Ge<sub>3</sub>Mg<sub>2</sub>Sc<sub>3</sub>Tm<sub>4</sub>(111) (space group Fmmm, orthorhombic) by ML-r2SCAN -> r2SCAN E<sub>ad</sub>(CH<sub>3</sub>) -0.46 eV
AsPtSc<sub>2</sub>(011) (space group Cmcm, orthorhombic) by ML-RPBE -> DFT-RPBE adsorption energy E<sub>ads</sub> of C 2.71 eV